Estimates for ideal, clean interfaces

Q: What does surrogate r2SCAN+rVV10 give for Fm-3m Pt(100) on Fm-3m YB12(111)?
A: The ideal work of separation is 5.15 J/m2.